Read every value below as a machine-learned estimate of what the stated method would give, not as a calculation or measurement. Some random noise has been added.

Surrogate DFT-r2SCAN relaxed work of separation for the Pd (001)/tugarinovite-structured MoO₂ (100) junction incorporating oxygen at an areal density of 12.8 nm^-2 (remark: not checked against measurements): 2.11 J m⁻².
With the surrogate DFT-HSE06 functional, the pairing energy (neutral pair from neutral constituents, positive means attraction) for the manganese-sulfur pair (Mn_Ge–S_i) in diamond-cubic Ge (Fd-3m, #227) works out to about 1.3 eV.
Surrogate DFT-r2SCAN relaxed separation work for the Cu (111)/SiO₂ (101) (α-cristobalite type) stack with 8.6 atoms/nm² of fluorine between the layers (remark: not checked against measurements): 0.3 J m⁻².
Checked the surrogate DFT-HSE06 sequential binding energy (energy with which the preformed neutral cluster holds one further neutral interstitial) for the lithium interstitial bound to a dopant-vacancy complex of composition Be4V in diamond cubic Si (Fd-3m) and got 1.7 eV.
The segregation energy (dopant energy at the best interface site minus that inside the semiconductor) obtained with surrogate DFT-r2SCAN for the Zr₅Te₄ (relaxed from COD 8101423)/Si (100) heterointerface hosting one aluminum atom in place of a host Si atom (remark: an idealized interface) is about -1.24 eV.
Modelling LaSi₂ on SiGe (100) with the scandium interstitial at the interface (remark: an idealized interface) with surrogate DFT-r2SCAN, one finds that the interfacial segregation energy is -2.5 eV.
